Surrogate-model predictions

## Co2Si-type Ni2Si(101) covered by Ni(111)
ML-r2SCAN+rVV10 results
remark: this method has passed no lab check, and failed one on pairs that react
separation work: 4.28 J/m²

## cubic AlAs(100)/orthorhombic Sr2Ta2O7(010) interface
ML-r2SCAN+rVV10 results
ideal work of separation (W_sep): 1.16 J/m²

## Pm-3m LaZn(110) on I4/mmm SrGa4(112)
ML-r2SCAN+rVV10 results
ideal work of separation (W_sep): 1.74 J/m²

## tetragonal MgH2(110)/zinc-blende AlSb(100) interface
ML-r2SCAN+rVV10 results
ideal work of separation (W_sep): 0.94 J/m²

## monoclinic NbTe2(20-1)/SiO2(100) (I-42d) interface
ML-r2SCAN+rVV10 results
remark: this method failed a lab check: work of separation
ideal work of separation (W_sep): 0.54 J/m²

## orthorhombic V6Si5(110)/cubic LuPd(111) interface
ML-r2SCAN+rVV10 results
ideal work of separation (W_sep): 3.15 J/m²

## tetragonal BaSrTi2O6(110) [perovskite (100)]/rhombohedral NaLuS2(10-14) interface
ML-r2SCAN+rVV10 results
ideal work of separation (W_sep): 1.69 J/m²

## Fm-3m TiN(100) on Fm-3m VH2(111)
ML-r2SCAN+rVV10 results
ideal work of separation (W_sep): 1.59 J/m²